Machine-learning estimates, not calculations

Q: What does surrogate HSE06 give for interstitial N next to interstitial Na in monoclinic HfO2 (P21/c)?
A: The binding energy with pair and constituents neutral is 3.52 eV.

Q: What does estimated HSE06 give for the Be_Al substitutional defect as a nearest neighbour of one C atom in place of a host O atom in α-Al2O3?
A: The binding energy for Be_Al(-1) + C_O(0) → Be_Al–C_O(-1) is 0.27 eV.